Machine-learning estimates, not calculations

According to estimated r2SCAN+rVV10, NaO(10-10) with a MnIr(112) overlayer (remark: this method failed a lab check: work of separation) has a W<sub>sep</sub> of 2.8 J/m². At the estimated r2SCAN+rVV10 level, YZn(100) with a Nb<sub>3</sub>Ge(110) overlayer shows a W<sub>sep</sub> of 3.5 J/m². At the estimated r2SCAN+rVV10 level, Ce(111) on N-ended Ta2N(0001) (ε-Fe2N structure) (remark: this method has passed no lab check, and failed one on pairs that react) shows a W<sub>sep</sub> of 3.5 J/m². At the estimated r2SCAN+rVV10 level, Rh(001) on N-ended Ti3AlN(001) (antiperovskite structure) (remark: this method has passed no lab check, and failed one on pairs that react) shows a W<sub>sep</sub> of 4.7 J/m². According to estimated r2SCAN+rVV10, Ca(111) with a CrO<sub>2</sub>(100) overlayer has a W<sub>sep</sub> of 3.7 J/m². At the estimated r2SCAN+rVV10 level, SrHfO<sub>3</sub>(010) with a TiO(20-1) overlayer (remark: this method failed a lab check: work of separation) shows a W<sub>sep</sub> of 2.3 J/m². According to estimated r2SCAN+rVV10, Bi<sub>2</sub>SiO<sub>5</sub>(100) with a NbAs(001) overlayer (remark: this method failed a lab check: work of separation) has a W<sub>sep</sub> of 3.5 J/m². At the estimated r2SCAN+rVV10 level, the interface between Cu(111) and C54-type TiSi<sub>2</sub>(010) (remark: this method has passed no lab check, and failed one on pairs that react) shows a W<sub>sep</sub> of 3 J/m².